Surrogate-model predictions

## SiC in P63mc, Ti migration by the vacancy mechanism, 4H, on C's site, paired with a vacancy of C, charge +2
surrogate HSE06 results
migration barrier: 5.37 eV

## baddeleyite-type HfO2, Al_Hf-Cu_i pair
estimated HSE06 results
remark: shallow levels aren't counted
energy of the 0/-2 transition above the valence band top: 5.15 eV

## corundum (Al2O3), nearest-neighbour configuration of N occupying one O site and Be occupying one Al site
estimated HSE06 results
energy released by the reaction Be_Al(0) + N_O(+3) → Be_Al–N_O(+3): 2.78 eV

## silicon, complex of Cu at an interstitial site and Pd on the Si sublattice at nearest-neighbour separation
surrogate HSE06 results
remark: shallow levels aren't counted
(0/-1) level measured from the valence band maximum: 0.85 eV

## CaF2 in Fm-3m, C on F's site next to O on F's site
ML-estimated HSE06 results
remark: shallow levels aren't counted
(0/-1) level measured from the valence band maximum: 6.02 eV

## wurtzite GaN in P63mc, Ca_Ga-Ti_Ga complex
ML-HSE06 results
neutral complex dissociation energy: 3.1 eV

## c-In2O3, W on In's site next to interstitial Co
ML-predicted HSE06 results
binding energy evaluated at mid-gap: -1.92 eV

## monoclinic ZrO2, F on O's site next to interstitial Ni
ML-predicted HSE06 results
binding energy with pair and constituents neutral: 0.53 eV

## zincite (ZnO), Al_Zn-Sc_Zn complex
surrogate HSE06 results
complex binding energy for total charge +2: -0.45 eV

## bixbyite Y2O3, Ga occupying one Y site adjacent to Mg occupying one Y site
surrogate HSE06 results
neutral complex dissociation energy: 0.5 eV

## wurtzite AlN in P63mc, interstitial Be atom and substitutional Si on the Al site side by side
surrogate HSE06 results
remark: shallow levels aren't counted
position of the +3/+1 level above the VBM: 3.09 eV

## β-Ga2O3, Mo atom occupying a Ga site paired with a missing Ga atom
surrogate HSE06 results
remark: shallow levels aren't counted
energy of the 0/-1 transition above the valence band top: 2.72 eV